ML estimates for real and hypothetical materials (not calculations).

Zr-Ti-Nb-O glass (cation ratio Zr:Ti:Nb = 72:23:5)
functional: ML-r²SCAN with HSE06's shift
remark: a learned potential made the glass; this method failed a lab check
estimated Tauc gap: 4.36 eV

Sc3GaO6 (010) surface (Cmc2_1), from the bulk band edges
functional: ML-hybrid DFT (HSE06)
ionization potential (IP): 8.39 eV

La5Si3 in contact with SiGe(110)
functional: ML-DFT (r2SCAN)
interfacial energy γ: -0.19 J m-2

Zn2Ga2O5 (Cm)
functional: ML-r²SCAN+U and PBEsol+U
low-frequency dielectric constant: 10.9

Se-As-Ge-Te glass (33 at.% As, 27 at.% Ge and 5 at.% Te, balance Se)
functional: ML-r²SCAN+rVV10
remark: a learned potential made the glass
formation energy E_f: -0.04 eV per atom

NiGa2Se4 (P1), Ni interstitial (Ni(i)), growth conditions most conducive to defect formation
functional: ML-r²SCAN with HSE06 band edges
remark: further charges may be stable
energy of defect formation with the Fermi level at the gap centre: 1.17 eV

K in the Ni matrix (T = 450 K)
functional: ML-DFT (r2SCAN)
Gibbs energy of GB segregation: -2.03 eV

Hf31.3Al3.9O57.7N7.1 glass
functional: ML-r²SCAN+rVV10
remark: a learned potential made the glass
Young modulus: 158 GPa

C29H20CoN2O3P (C2)
functional: ML-hybrid DFT (HSE06)
estimated Eg: 3.59 eV

orthorhombic CaNb2O4(010) deposited on rhombohedral nickel chloride (0001)
functional: ML-r²SCAN+rVV10 with HSE06 band edges
ΔEv (CaNb2O4 relative to NiCl2): 2.87 eV

Nb3Mo on top of hafnium oxide, with 4.5 interfacial O atoms per nm²
functional: ML-DFT (r2SCAN)
remark: a learned potential made the glass; this method failed a lab check
EWF: 4.04 eV

β-(In0.25Ga0.75)2O3/β-Al0.5In0.25Ga1.25O3 heterojunction, coherently strained to (010)-oriented β-In0.25Ga1.75O3
functional: an ML model of a dielectric-dependent hybrid with spin–orbit coupling
remark: this method failed a lab check
ΔEv (β-In0.5Ga1.5O3 relative to β-Al0.5In0.25Ga1.25O3): -0.07 eV